potassium magnesium phosphide (K4MgP2) (R-3m, #166), (01-11) face by ML-r2SCAN → specific surface energy 0.25 J m-2
Y6Te2AsSe (P21/c, #14) by ML-r²SCAN+rVV10 → estimated band gap 0.00 eV
Pd5Sb (C2/m), (31-2) surface by ML-r2SCAN → specific surface energy 1.26 J m-2
LaZn3As3 (Ama2), at 300 K by ML-r2SCAN → isotope-pure lattice thermal conductivity (LTC) 1.92 W m⁻¹ K⁻¹
Cu2CdSiSe4 (Pmn21, #31), strontium interstitial by an ML model of the study of a defect (r²SCAN, against HSE06's band edges) (remark: further charges may be stable) → ΔE_f of the defect at midgap under optimal growth conditions for its formation 3.41 eV
Zn2TeSe (R3m, #160), titanium-for-zinc substitution, under the most favorable growth conditions for the defect by ML-r²SCAN+rVV10 with HSE06 band edges (remark: further charges may be stable) → ΔH_f (E_F = E_VBM + E_g/2) 1.23 eV
FeTi6TaO16 (C2/m), (11-2) surface by ML-r²SCAN+U → specific surface energy 0.93 J m-2
SrLa4Al4TiO15 (Cmmm) by ML-r2SCAN → optical permittivity ε_opt 4.55
Sb3Y gate on a-ZrO2 by ML-r2SCAN (remark: a learned potential made the glass) → ideal work of separation with unrelaxed surfaces 1.49 J m-2
AuSi2H2 (C2/m, #12) by ML-HSE06 → estimated band gap 0.47 eV
manganese iron nickel nitride (Mn2FeNiN) (P4/mmm, #123), neutral nitrogen vacancy, nitrogen chemical potential at its upper limit by ML-r2SCAN → defect formation energy 1.22 eV
rubidium sodium palladium fluoride (RbNaPdF6) (I4/m, #87) by ML-r2SCAN → electron effective mass m* 7.4 mₑ